Estimates, from a fitted model

Columns: ML-estimated E_g [eV]; ML-estimated Debye characteristic temperature [kelvin]
P6₃mc Ge₀.₈₅Mn₀.₁₅O: 2.61 330
LiO₆ReRu: 0.63 390
SnS₀.₂Se₁.₈: 1.24 190
Ba3BiCrO6: 1.86 290
CuErHgS₃: 1.94 210
KLi₂PS₄: 3.82 290
As₃H₁₈IrMo₆O₆Se₆: 1.67 220
FH₅O₄Te₈: 2.22 190
La₃Ag₀.₈₂Sn₀.₉₂Ge₀.₀₈S₇: 2.43 260
ZnGeSb2: 0.54 260
LaSe₆SmSr₃: 2.13 230
SnGe₀.₃₉Ti₀.₆₁Se₃: 0.81 190
Al5Si3As: 1.04 440
SmTa₀.₂₅Nb₀.₇₅O₄: 4.59 420
Cm Bi₇K₃Se₁₂: 0.56 160
AgBaS₄V: 1.41 210